Estimated by a model fitted to DFT

Ni$_5$Ge$_3$(110) [C2] grown on LiPd(0001) [P-6m2]; ML-estimated r2SCAN+rVV10; work of separation: 2.62 J/m²
Au(111) [Fm-3m] grown on BPO$_4$(100) [I-4]; ML-estimated r2SCAN+rVV10 (remark: this method failed a lab check: work of separation); work of separation: 0.31 J/m²
Pb(100) [Fm-3m] grown on BeS(100) [F-43m]; ML-estimated r2SCAN+rVV10 (remark: this method failed a lab check: work of separation); work of separation: 0.55 J/m²
CuAl$_2$(211) [I4/mcm] grown on WC(11-20) [P-6m2]; ML-estimated r2SCAN+rVV10; work of separation: 3.61 J/m²
Pnma NiSi(111) on P63/mmc Ru(0001); ML-estimated r2SCAN+rVV10; work of separation: 4.64 J/m²
Al(111) in contact with NbC(001) (rock salt structure); ML-estimated r2SCAN+rVV10 (remark: this method has passed no lab check, and failed one on pairs that react); work of separation: 1.75 J/m²
ZnIn$_2$Se$_4$(100) [I-4] grown on Si(100) [Fd-3m]; ML-estimated r2SCAN+rVV10; work of separation: 1.42 J/m²
Fm-3m ThN(111) on Fm-3m Al(100); ML-estimated r2SCAN+rVV10; work of separation: 2.73 J/m²
ZrGe(010) [Pnma] grown on CuInSe$_2$(101) [I-42d]; ML-estimated r2SCAN+rVV10 (remark: this method failed a lab check: work of separation); work of separation: 1.56 J/m²
R-3m Bi(01-12) on Cmcm CaTi2O4(001); ML-estimated r2SCAN+rVV10; work of separation: 1.2 J/m²
Ru$_2$B$_3$(10-10) [P6$_3$/mmc] grown on CuGaSe$_2$(101) [I-42d]; ML-estimated r2SCAN+rVV10 (remark: this method failed a lab check: work of separation); work of separation: 1.98 J/m²
P6/mmm MgB2(10-11) on I4/mmm Ba3In2O6(001); ML-estimated r2SCAN+rVV10 (remark: this method failed a lab check: work of separation); work of separation: 1.21 J/m²
FePt(001) [P4/mmm] grown on LaSn$_3$(111) [Pm-3m]; ML-estimated r2SCAN+rVV10; work of separation: 3.16 J/m²
Mo$_3$B$_2$(100) [P4/mbm] grown on Ag$_3$Sn(001) [Pmmn]; ML-estimated r2SCAN+rVV10; work of separation: 2.75 J/m²
SnTe(110) [Fm-3m] grown on CoSb$_3$(110) [Im-3]; ML-estimated r2SCAN+rVV10; work of separation: 1.11 J/m²
RuO$_2$(110) [P4$_2$/mnm] grown on PbSe(110) [Fm-3m]; ML-estimated r2SCAN+rVV10 (remark: this method failed a lab check: work of separation); work of separation: 0.84 J/m²
CoAl(110) on ZrN(110) (rock salt structure); ML-estimated r2SCAN+rVV10 (remark: this method has passed no lab check, and failed one on pairs that react); work of separation: 3.23 J/m²
Fm-3m Au(111) on I4/mcm Pt3Ge(112); ML-estimated r2SCAN+rVV10; work of separation: 2.3 J/m²
Be(0001) [P6$_3$/mmc] grown on Fe$_3$O$_4$(100) [Fd-3m]; ML-estimated r2SCAN+rVV10; work of separation: 2.08 J/m²
P63/mmc Nb2GaC(0001) on Pm-3m Ni3Si(110); ML-estimated r2SCAN+rVV10; work of separation: 5.03 J/m²
HoTl(110) [Pm-3m] grown on Ti$_2$AlC(0001) [P6$_3$/mmc]; ML-estimated r2SCAN+rVV10; work of separation: 3.01 J/m²
BaCl$_2$(001) [Pnma] grown on LaNbO$_4$(22-1) [C2/c]; ML-estimated r2SCAN+rVV10; work of separation: 0.91 J/m²
Pm-3m ScPd3(100) on Im-3m K(100); ML-estimated r2SCAN+rVV10; work of separation: 1.36 J/m²
PdHg(110) [P4/mmm] grown on Sc$_2$Te$_3$(001) [Fddd]; ML-estimated r2SCAN+rVV10 (remark: this method failed a lab check: work of separation); work of separation: 1.06 J/m²
Ni(111) [Fm-3m] grown on Pd(110) [Fm-3m]; ML-estimated r2SCAN+rVV10; work of separation: 3.48 J/m²
PbTe(111) [Fm-3m] grown on In$_6$WO$_{12}$(0001) [R-3]; ML-estimated r2SCAN+rVV10; work of separation: 0.46 J/m²
Co(110) [Fm-3m] grown on RuB$_2$(110) [Pmmn]; ML-estimated r2SCAN+rVV10; work of separation: 3.89 J/m²
Nb$_3$Si$_2$(110) [P4/mbm] grown on Y$_2$BiO$_2$(101) [I4/mmm]; ML-estimated r2SCAN+rVV10; work of separation: 2.07 J/m²
Ta$_2$C(10-10) [P-3m1] grown on YSi$_2$(101) [I4$_1$/amd]; ML-estimated r2SCAN+rVV10; work of separation: 4.24 J/m²
KYS$_2$(10-14) [R-3m] grown on BaF$_2$(110) [Fm-3m]; ML-estimated r2SCAN+rVV10; work of separation: 0.78 J/m²
Ta(110) [Im-3m] grown on Be$_2$C(111) [Fm-3m]; ML-estimated r2SCAN+rVV10 (remark: this method failed a lab check: work of separation); work of separation: 3.12 J/m²
KPrO$_2$(10-14) [R-3m] grown on Rh$_2$O$_3$(100) [Pbcn]; ML-estimated r2SCAN+rVV10; work of separation: 1.76 J/m²